Machine-learning estimates, not calculations

When antisite Hf on the O sublattice adjacent to Sr substituting for Hf in monoclinic HfZrO4 [Pc, #7] (an ordered alloy) is calculated with ML-DFT-HSE06 (remark: shallow levels aren't counted), the ε(3-/2-) − Ev is 5.12 eV.
When K substituting for Al adjacent to antisite O on the Al sublattice in θ-Al2O3 is calculated with ML-DFT-HSE06 (remark: shallow levels aren't counted), the ε(0/+) − Ev is 1.21 eV.
When interstitial W diffusion in tetragonal ZrO2 [P4_2/nmc, #137] (tetragonal, q = +2) is calculated with ML-DFT-r2SCAN, the migration barrier is 2.23 eV.
We ran estimated DFT-HSE06 on B substituting for Y adjacent to Ti substituting for Y in bixbyite Y2O3 and found that its binding energy Eb for neutral defects (isolated defects minus complex) is 0.54 eV.
We ran estimated DFT-HSE06 on N substituting for Si adjacent to a K interstitial defect in 4H-SiC and found that its binding energy Eb for neutral defects (isolated defects minus complex) is 2.19 eV.
When a C interstitial defect adjacent to a Li interstitial defect in diamond cubic Si [Fd-3m, #227] is calculated with ML-DFT-HSE06, the binding energy Eb for Fermi energy at the valence band edge (isolated defects minus complex) is 0.38 eV.
When La substituting for Ge adjacent to Nb substituting for Ge in tetragonal GeO2 is calculated with ML-DFT-HSE06 (remark: shallow levels aren't counted), the ε(0/+) − Ev is 0.57 eV.
We ran surrogate DFT-HSE06 on Hf substituting for Si adjacent to Zn substituting for Si in β-Si3N4 [P6_3/m, #176] and found that its binding energy Eb for Fermi energy at the valence band edge (isolated defects minus complex) is 0.41 eV.
We ran surrogate DFT-HSE06 on Re substituting for Al adjacent to a C interstitial defect in wurtzite AlN [P6_3mc, #186] and found that its binding energy Eb for Re_Al^× + C_i′ ⇌ (Re_Al–C_i)′ (isolated defects minus complex) is 2.37 eV.
When F substituting for O adjacent to P substituting for Hf in monoclinic HfO2 [P2_1/c, #14] is calculated with surrogate DFT-HSE06 (remark: shallow levels aren't counted), the ε(4-/2-) − Ev is 5.36 eV.
We ran ML-predicted DFT-HSE06 on Cl on O's site next to Mo on Si's site in ZrSiO4 [I41/amd] and found that its binding energy Eb for Cl_O′ + Mo_Si^× ⇌ (Cl_O–Mo_Si)′ (isolated defects minus complex) is 1.52 eV.
When Mg on Sc's site next to Y on Sc's site in cubic Sc2O3 [Ia-3] is calculated with ML-predicted DFT-HSE06, the binding energy Eb for Fermi energy at mid-gap (isolated defects minus complex) is 0.1 eV.
We ran ML-predicted DFT-HSE06 on Sc substituting for Ga adjacent to an As vacancy defect in ZB GaAs (remark: shallow levels aren't counted) and found that its ε(-/+) − Ev is 0.72 eV.
We ran ML-DFT-HSE06 on Ga on In's site next to interstitial O in zinc-blende InP [F-43m] and found that its binding energy Eb for neutral defects (isolated defects minus complex) is 0.18 eV.
We ran ML-DFT-HSE06 on Zn on a lattice site adjacent to Zn on a lattice site in diamond-cubic Ge and found that its binding energy Eb for Fermi energy at the conduction band edge (isolated defects minus complex) is -1.45 eV.
When N on S's site next to a vacancy of Mo in 2H-MoS2 [P63/mmc] is calculated with ML-predicted DFT-HSE06 (remark: shallow levels aren't counted), the ε(-/0) − Ev is 0.16 eV.
We ran surrogate DFT-HSE06 on Be on Ga's site next to interstitial Cu in wurtzite GaN [P63mc] (remark: shallow levels aren't counted) and found that its Ec − ε(0/+) is 1.86 eV.
We ran surrogate DFT-HSE06 on N substituting for O adjacent to Si substituting for O in monoclinic Ga2O3 (remark: shallow levels aren't counted) and found that its Ec − ε(+/3+) is 1.69 eV.
When interstitial Pt diffusion in rhombohedral LaAlO3 [R-3c, #167] (rhombohedral, q = +2) is calculated with ML-estimated DFT-HSE06, the migration barrier is 2.35 eV.
When As substituting for Si adjacent to a vanadium interstitial defect in alpha-quartz SiO2 is calculated with estimated DFT-HSE06 (remark: shallow levels aren't counted), the ε(-/0) − Ev is 6.68 eV.
We ran surrogate DFT-HSE06 on Sb on Ca's site next to Sc on Ca's site in CaF2 [Fm-3m] and found that its binding energy Eb for Sb_Ca′ + Sc_Ca^• ⇌ (Sb_Ca–Sc_Ca)^× (isolated defects minus complex) is 0.69 eV.
We ran ML-estimated DFT-HSE06 on B on Zn's site next to Sr on Zn's site in InGaZnO4 [P2/m] (an ordered alloy) and found that its binding energy Eb for Fermi energy at the valence band edge (isolated defects minus complex) is 0.33 eV.
When Mo migration by the interstitial mechanism in Cu2O [Pn-3m] (cuprite, charge +1) is calculated with ML-DFT-HSE06, the migration barrier is 1.03 eV.
We ran ML-estimated DFT-HSE06 on Sr substituting for Zn adjacent to a Cr interstitial defect in zincite (ZnO) and found that its binding energy Eb for Fermi energy at the valence band edge (isolated defects minus complex) is 0.06 eV.
When interstitial F next to interstitial Li in zinc-blende CdTe [F-43m] is calculated with ML-predicted DFT-HSE06, the binding energy Eb for F_i′ + Li_i^• ⇌ (F_i–Li_i)^× (isolated defects minus complex) is 0.5 eV.
When C substituting for O adjacent to Ti substituting for Be in wurtzite BeO [P6_3mc, #186] is calculated with ML-DFT-HSE06 (remark: shallow levels aren't counted), the ε(-/0) − Ev is 5.9 eV.
When interstitial Be next to interstitial O in hexagonal La2O3 [P-3m1] is calculated with estimated DFT-HSE06 (remark: shallow levels aren't counted), the ε(0/2+) − Ev is 1.74 eV.
We ran estimated DFT-HSE06 on Cr migration by the interstitial mechanism in YF3 [Pnma] (orthorhombic, charge +3) and found that its migration barrier is 1.89 eV.
We ran ML-DFT-HSE06 on the Cl–vacancy pair moving on the As sublattice in cubic AlAs [F-43m, #216] (zinc-blende, q = +1) and found that its migration barrier is 2.6 eV.
We ran ML-DFT-HSE06 on Cl substituting for N adjacent to In substituting for Si in sinoite (Si2N2O) and found that its binding energy Eb for Cl_N′′ + In_Si′ ⇌ (Cl_N–In_Si)′′′ (isolated defects minus complex) is -0.44 eV.
When Sb migration by the interstitial mechanism in SnO [P4/nmm] (tetragonal, charge -1) is calculated with estimated DFT-r2SCAN, the migration barrier is 0.89 eV.
When B substituting for Ge adjacent to F substituting for Ge in zinc blende SiGe (an ordered alloy) is calculated with surrogate DFT-HSE06, the binding energy Eb for Fermi energy at the conduction band edge (isolated defects minus complex) is -0.04 eV.